# Output of a DFT surrogate for real and hypothetical materials (not first-principles results)

* monoclinic C13H12N2O4 in P21: ML-r2SCAN+rVV10 formation energy -0.20 eV/atom
* interface of Ge with AlP0.125As0.875 (substrate: InP(001)): ML-HSE06 + SOC (remark: this method failed a lab check) hole barrier from the first layer into the second 1.14 eV
* interface of Ca0.5Sr0.5TiO3 with K0.5Na0.5Ta0.25Nb0.75O3 (substrate: BiAlO3(001)): an ML model of a dielectric-dependent hybrid + SOC (remark: this method failed a lab check) electron barrier from the first layer into the second -0.64 eV
* monoclinic K2Se4Te in C2/m, (40-3) slab: ML-r2SCAN+rVV10 ionization potential 4.44 eV
* F-43m BeTe(110) on Fm-3m KBr(100), fit 2: ML-r2SCAN+rVV10 with HSE06 band edges valence offset (film less substrate) 1.82 eV
* monoclinic O3Ta2 in P21/c: ML-r2SCAN+U bulk modulus 227 GPa
* monolayer Bi2Se3 on IrO2(110): ML-r2SCAN+rVV10 with HSE06 band edges (remark: this method failed a lab check) electron barrier -0.23 eV
* monolayer α-In2Se3 (octahedral In down) on HfSiS: ML-r2SCAN+rVV10 with HSE06 band edges (remark: this method failed a lab check) electron barrier -0.21 eV
* Pd3P contact on In2AsP (001): ML-r2SCAN with HSE06 band edges (remark: this method failed a lab check) electron barrier 0.04 eV
* glassy GeO2-Nb2O5-TiO2-Al2O3 (13.5 mol% Nb2O5, 10.6 mol% TiO2 and 4.1 mol% Al2O3, balance GeO2): ML-r2SCAN+rVV10 (remark: a learned potential made the glass) Young's modulus 54 GPa
* interface of Ga0.625Al0.375Sb with AlSb0.125As0.875 (substrate: InP(001)): ML-HSE06 + SOC (remark: this method failed a lab check) hole barrier from the first layer into the second 0.99 eV
* glassy Ni19Si81: ML-r2SCAN meta-GGA (remark: a learned potential made the glass) formation energy 0.14 eV/atom
* monolayer WSe2 on Ga(010): ML-r2SCAN+rVV10 unrelaxed work of separation 0.42 J/m²
* BaSr2MgSi3SeO13 in P1, at 300 K: ML-r2SCAN meta-GGA isotopically pure lattice thermal conductivity 1.86 W/(m K)
* tetragonal AlO6Rb3Sc2 in I-4: ML-r2SCAN meta-GGA bulk modulus 57 GPa
* Rb2Se (111) on ScAlN2 (100) [wurtzite (11-20)]: ML-r2SCAN+rVV10 (remark: this method failed a lab check) work of separation 0.57 J/m²
* orthorhombic Hg4LuN4O4Y3 in Amm2, (106) slab, from the bulk band edges: ML-HSE06 hybrid DFT ionization potential 5.27 eV
* cubic silicon (Si) in Fd-3m, Rh on a lattice site, in the growth environment that most promotes this defect: ML-r2SCAN with HSE06 band edges (remark: further charges may be stable) formation energy with Fermi level in mid gap 2.17 eV
* Ti3Pt/SiO2: ML-r2SCAN meta-GGA (remark: a learned potential made the glass; this method failed a lab check) effective work function 3.82 eV
* Ba4Sr28Ga7RhAu8 in Imma, (112) surface: an ML model of the study of adsorption in HSE06 (starting from r2SCAN's structures) adsorption energy of CO by HSE06 -1.61 eV
* glassy La0.62Sc0.38O1.5: ML-r2SCAN meta-GGA (remark: a learned potential made the glass) static dielectric constant 24.5
* monoclinic Ga2O3 (100) on LiAlSi (110): ML-r2SCAN+rVV10 (remark: this method failed a lab check) work of separation 0.95 J/m²
* monoclinic Ge5Os6 in C2/m, Os_Ge + Ge_Os antisite pair, charge: 0: ML-r2SCAN meta-GGA energy to exchange two nearby atoms 1.37 eV
* GaP (110) on a monoclinic BiVO4 (110) substrate, lattice match 2: ML-r2SCAN+rVV10 with HSE06 band edges valence offset (film less substrate) 1.82 eV
* NiCdC2O6 in R3, (10-14) surface: ML-r2SCAN meta-GGA surface energy 0.61 J/m2
* orthorhombic Cl2OTe in Imm2, (010) slab: ML-r2SCAN+rVV10 surface energy 0.16 J/m2
* orthorhombic OUZr2 in Pnna, (210) slab: ML-RPBE adsorption energy of H by RPBE -0.88 eV
* hexagonal Ca3N3Ti in P63/m, neutral N vacancy, μ_N at the N-rich limit: ML-r2SCAN meta-GGA formation energy 3.76 eV
* orthorhombic Co63P in Fmm2: ML-r2SCAN meta-GGA shear modulus 86 GPa
* glassy Al5S33Te52Zn10: ML-r2SCAN+rVV10 (remark: a learned potential made the glass) Young's modulus 22.8 GPa
* trigonal FHInN in P-3m1: ML-HSE06+D3 formation energy -1.02 eV/atom
* triclinic C4H12B10O4 in P-1, B interstitial: ML-r2SCAN with HSE06 band edges (remark: further charges may be stable) transition level above valence band (+1/0) 3.17 eV